Values estimated by a neural network for possibly hypothetical materials (not simulated directly)

| Compound | Theory | Remark | Static dielectric constant |
|---|---|---|---|
| amorphous Ge49Sn29W15Al7 oxide | ML-r²SCAN | a learned potential made the glass | 8.8 |
| amorphous Nb56Y44 oxide | ML-r²SCAN | a learned potential made the glass | 21.6 |
| amorphous Y57Fe36Ti7 oxide | ML-r²SCAN | a learned potential made the glass | 18.5 |
| amorphous Ge37Zn33W19Ga11 oxide | ML-r²SCAN | a learned potential made the glass | 9.7 |
| melt-quenched amorphous 83.7SnO$_{2}$-8.7In$_{2}$O$_{3}$-7.6ZnO (mol%) | ML-r²SCAN | a learned potential made the glass | 14.9 |
| amorphous Al73Bi27 oxide | ML-r²SCAN | a learned potential made the glass | 13.0 |
| amorphous Ti54Sn27Ga19 oxide | ML-r²SCAN | a learned potential made the glass | 19.9 |
| melt-quenched amorphous 52.7In$_{2}$O$_{3}$-27.5SiO$_{2}$-19.8ZnO (mol%) | ML-r²SCAN | a learned potential made the glass | 13.6 |